triclinic Rb3Ba4Cd6AsSe10S3(101) in P-1, triclinic, from the bulk band edges by ML-HSE06 => IP 4.9 eV
trigonal Ge3Pt2S8 in P-3m1, trigonal by ML-r2SCAN+rVV10 (remark: without LO-TO splitting) => highest phonon wavenumber at q = 0 (without LO–TO splitting) 473 cm^-1
LuCu9Si3AsPt2 in P4/mmm, (211) surface by ML-r2SCAN => E_surf 1.3 J/m2
Mg3Hf4Co4Cu3Sb7 in R3 by ML-r2SCAN+rVV10 (remark: without LO-TO splitting) => highest phonon wavenumber at q = 0 (without LO–TO splitting) 283 cm^-1
hexagonal Ni3N(10-11)/cubic BaSnO3(110) interface by ML-r2SCAN+rVV10 (remark: this method failed a lab check) => work of separation 2.1 J/m2
Zr3CoC2 in P63/mmc, (0001) surface by ML-r2SCAN => E_surf 1.8 J/m2
monoclinic germanium(IV) selenide (GeSe2) in P2_1/c, monoclinic, Se_i defect by ML-HSE06 (remark: further charges may be stable) => charge-state transition level (+1/0) referenced to the VBM 0.4 eV
MgSeTe (Te fraction 0.1875)/InAsP (P fraction 0.375) heterostructure grown on In0.8125Al0.1875As(001) by ML-HSE06+SOC (remark: this method failed a lab check) => VBO (MgSe0.8125Te0.1875 relative to InAs0.625P0.375) -1.1 eV
amorphous SiO2/HfO2 with an oxide layer of 75% Ga and 25% Li by ML-r2SCAN (remark: a learned potential made the glass; this method failed a lab check; the HfO2 is largely crystalline) => Vt shift -0.30 V
orthorhombic Zn2InAlSe5 in Cmc2_1, orthorhombic by ML-r2SCAN (remark: without LO-TO splitting) => highest phonon wavenumber at q = 0 (without LO–TO splitting) 386 cm^-1
tetragonal RaMn2Am2O7(103) in I4/mmm, tetragonal by ML-r2SCAN => electron work function 3.3 eV
Cu(Fe) alloy at 700 K by ML-r2SCAN => Gibbs energy of GB segregation -0.1 eV
Co(Ge) alloy at 850 K by ML-r2SCAN => Gibbs energy of GB segregation -0.3 eV
tetragonal CuAlSiSe4 in I-4, tetragonal by ML-r2SCAN => hole eff. mass 1.5 m₀
monoclinic Zn2PtO4(001) in P2_1/m, monoclinic by ML-r2SCAN => IP 5.8 eV
monoclinic Nd2Y3Ni2(11-1) in C2/m, monoclinic by ML-r2SCAN => electron work function 2.9 eV
monolayer BiOBr on TiS2 by ML-r2SCAN+rVV10 with HSE06 band edges (remark: this method failed a lab check) => ΦBn 1.1 eV
tetragonal InHgO2 in I4_1/a, tetragonal by ML-r2SCAN+U => formation energy from the elements -1.2 eV/atom
tetragonal Hf2Cu(110) in I4/mcm, tetragonal by ML-r2SCAN => E_surf 2.1 J/m2
stannite Cu2BeSnS4, Cr_Sn defect by ML-r2SCAN with HSE06 band edges (remark: further charges may be stable) => charge-state transition level (0/-1) referenced to the VBM 0.8 eV
amorphous titanium silicon tantalum oxynitride (Ti0.68Si0.26Ta0.06O1.796N0.156) by an ML model of a learned potential => density ρ 4.0 g/cm³
trigonal Rh2NiAu(20-21) in P-3m1, trigonal by ML-r2SCAN => electron work function 4.9 eV
LaAl0.75Lu0.25O3/LaAl0.5In0.5O3 heterostructure grown on SrTiO3(001) by an ML model of a dielectric-dependent hybrid+SOC (remark: this method failed a lab check) => CBO (LaAl0.5In0.5O3 relative to LaAl0.75Lu0.25O3) 0.1 eV
Fm-3m NdSb(100) on F-43m ScAuSn(110) by ML-r2SCAN+rVV10 with HSE06 band edges (remark: this method failed a lab check; 4f levels left out) => ΦBn 0.3 eV